Estimates, from a fitted model

For each compound: ML-estimated energy gap [eV]; ML-estimated H_V [GPa]; ML-estimated Youngs modulus [GPa]; ML-estimated bulk modulus K [GPa]; ML-estimated formation enthalpy [eV/atom]
Mo1 Re2 S6, 1.06, 4.9, 100, 61, -0.69
TiCo0.17Ni0.83O3, 2.35, 7.7, 220, 188, -2.48
Cmcm CsYBaTe3, 2.22, 1.3, 33, 22.1, -1.72
In3 P2 Rh1 Se2, 1.05, 3.1, 74, 62, -0.52
NiS0.4O0.6, 1.37, 3.2, 170, 143, -0.90
Co2BP3O12, 3.49, 10, 120, 68, -2.18
Pr0.13Mg0.87MnO3, 1.75, 13, 250, 194, -2.47
BaTiS2.4O0.6, 0.75, 2.7, 79, 59, -2.21